ML-HSE06+SOC predicts that the InAs/InxAl1−xSb (x = 0.0625) heterojunction (substrate: InP(001)) (remark: this method failed a lab check) has a hole barrier from the first layer into the second of -0.38 eV. ML-HSE06+SOC predicts that Mg0.3125Zn0.6875O/Mg0.25Zn0.75O on Cd0.1875Zn0.8125O(0001) (remark: this method failed a lab check) has a hole barrier from the first layer into the second of -0.04 eV. ML-HSE06+SOC predicts that the ZnS1−xTex (x = 0.125)/GaAs1−xSbx (x = 0.125) heterojunction (substrate: GaAs(110)) (remark: this method failed a lab check) has a hole barrier from the first layer into the second of -1.16 eV. ML-HSE06+SOC gives the Si1−xGex (x = 0.9375)/Si1−xSnx (x = 0.03125) heterojunction (substrate: Si0.75Ge0.25(001)) (remark: this method failed a lab check) a hole barrier from the first layer into the second of 0.82 eV. ML-HSE06+SOC predicts that the In0.5Al0.5As0.125P0.875/GaAs1−xPx (x = 0.25) heterojunction (substrate: In0.25Ga0.75As(001)) (remark: this method failed a lab check) has a hole barrier from the first layer into the second of -0.65 eV. ML-HSE06+SOC gives the In0.6875Al0.3125As0.6875P0.3125/Zn0.125Cd0.875S0.625Se0.375 heterojunction (substrate: In0.5Ga0.5As(001)) (remark: this method failed a lab check) a hole barrier from the first layer into the second of 0.87 eV. ML-HSE06+SOC predicts that the InxGa1−xAs (x = 0.4375)/GaAs1−xPx (x = 0.375) heterojunction (substrate: GaAs(110)) (remark: this method failed a lab check) has a hole barrier from the first layer into the second of 0.34 eV. ML-HSE06+SOC predicts that In0.1875Al0.8125As0.6875P0.3125/Hg0.4375Mg0.5625Se on InP(001) (remark: this method failed a lab check) has a hole barrier from the first layer into the second of 0.52 eV. ML-HSE06+SOC gives the InxGa1−xAs (x = 0.125)/InxAl1−xP (x = 0.8125) heterojunction (substrate: In0.5625Ga0.4375As(001)) (remark: this method failed a lab check) a hole barrier from the first layer into the second of 0.61 eV. ML-HSE06+SOC gives the InxGa1−xAs (x = 0.3125)/Al0.1875Ga0.8125As0.3125P0.6875 heterojunction (substrate: In0.0625Al0.9375P(110)) (remark: this method failed a lab check) a hole barrier from the first layer into the second of 0.78 eV. ML-HSE06+SOC gives the InxGa1−xN (x = 0.125)/CdxZn1−xO (x = 0.1875) heterojunction (substrate: ZnO(10−10)) (remark: this method failed a lab check) a hole barrier from the first layer into the second of -0.04 eV. ML-HSE06+SOC gives the AlAs/InxAl1−xP (x = 0.75) heterojunction (substrate: GaAs(001)) (remark: this method failed a lab check) a hole barrier from the first layer into the second of -0.02 eV. ML-HSE06+SOC predicts that In0.75Al0.25As/Hg0.5Cd0.25Mg0.25Se on GaSb(001) (remark: this method failed a lab check) has a hole barrier from the first layer into the second of 0.55 eV. ML-HSE06+SOC gives the Si1−xGex (x = 0.15625)/Si0.03125Ge0.875Sn0.09375 heterojunction (substrate: Si0.5Ge0.5(001)) (remark: this method failed a lab check) a hole barrier from the first layer into the second of -0.89 eV. ML-HSE06+SOC predicts that the Hg0.625Mg0.375Se0.125Te0.875/MgTe heterojunction (substrate: CdTe(001)) (remark: this method failed a lab check) has a hole barrier from the first layer into the second of 0.72 eV. ML-HSE06+SOC gives the Al0.5625Ga0.4375As0.5Sb0.5/InxAl1−xAs (x = 0.25) heterojunction (substrate: GaAs(001)) (remark: this method failed a lab check) a hole barrier from the first layer into the second of 0.75 eV.